Values estimated by a neural network

| Crystal | Method | Remark | n-type barrier height [eV] |
|---|---|---|---|
| silicon(100)–NbCo2Ga interface, with C segregated at the interface | ML-r2SCAN with HSE06 band edges | this method failed a lab check | 0.47 |
| gallium nitride (000-1)–ScSn2 interface | ML-r2SCAN with HSE06 band edges | this method failed a lab check | 0.44 |
| gallium arsenide (100)–vanadium digermanide interface | ML-r2SCAN with HSE06 band edges | this method failed a lab check | 0.66 |
| silicon(111)–ScRh interface | ML-r2SCAN with HSE06 band edges | this method failed a lab check | 0.31 |
| silicon(110)–AuCu interface | ML-r2SCAN with HSE06 band edges | this method failed a lab check | 0.66 |
| La3Se4 on H-terminated diamond(001) | ML-r2SCAN with HSE06 band edges | this method failed a lab check | 4.41 |
| 4H-SiC(000-1)–Ta2AlC interface | ML-r2SCAN with HSE06 band edges | this method failed a lab check | 0.32 |
| MoNi4 on Ge(001) | ML-r2SCAN with HSE06 band edges | this method failed a lab check | 0.59 |